{"compound": "Mn2CN", "space_group": "P42/mmc", "method": "ML-r²SCAN", "LSPR quality factor −ε′/ε″ (λ = 633 nm)": 0.1}